According to ML-r2SCAN shifted to the HSE06 gap, orthorhombic Si2OP2 in No. 36 has a birefringence (λ = 589 nm) of 0.3. At the ML-r²SCAN level, tetragonal Ag2Te5 in No. 123 shows an interband part of Im ε(ω) at a photon energy of 5 eV of 3.4.